cadmium diphosphide (space group Pna21)
functional: ML-r²SCAN
phonon cutoff frequency: 464 cm-1

Hg3Bi3MnSe8 (space group R-3m)
functional: ML-r2SCAN+rVV10
phonon cutoff frequency: 192 cm-1